Surrogate-model predictions

According to surrogate HSE06, interstitial Pt (Pt_{i}) diffusion in rock-salt magnesium oxide (Fm-3m, No. 225) (neutral charge state) has a migration barrier of 0.82 eV.
At the estimated HSE06 level, In on Zr's site next to W on Zr's site in monoclinic ZrO2 (P21/c) (remark: shallow levels aren't counted) shows a transition level above valence band (0/-1) of 3.74 eV.
At the surrogate HSE06 level, Sr on the Sn site adjacent to F at an interstitial site (Sr_{Sn}–F_{i}) in cassiterite (tin dioxide) shows a binding energy (positive if they attract) (between neutral defects) of 1.3 eV.
At the ML-estimated HSE06 level, S migration by the interstitial mechanism in Y3Al5O12 (Ia-3d) (garnet, charge 0) shows a migration barrier of 0.91 eV.